None of the values below was calculated or measured; each is a machine-learned estimate of what the named method would yield. Some random noise has been added.

Within the surrogate HSE06 approximation, the neutral binding energy (referenced to the two isolated neutral defects, positive if pairing is favoured) for substitutional O on the Si site paired with the Au_Si substitutional defect at nearest-neighbour distance in SiGe, ordered as zinc blende (the real alloy is random) takes the value 1.04 eV.
With exchange and correlation described by surrogate HSE06, the binding energy (cost of moving the two defects far apart, all species neutral) for Si (Fd-3m) containing substitutional N and a single Bi atom replacing Si as nearest neighbours is about 1.9 eV.
Turning to Si (Fd-3m) with a single Sc interstitial sitting right next to substitutional Cr (remark: all defects neutral), the surrogate HSE06 pair binding energy amounts to 2.1 eV.
The surrogate HSE06 value of the interstitial trapping energy (energy before capture minus energy after, neutral charge states throughout) for Au at an interstitial site attached to a complex of one vacancy and four Te on adjoining lattice sites in Ge (Fd-3m) is about 1.57 eV.
With surrogate HSE06, the total association energy (energy released when the vacancy and all dopants come together, all species neutral) for a monovacancy with one Sn and three Zn substituted in its first shell in silicon is about 6.6 eV.
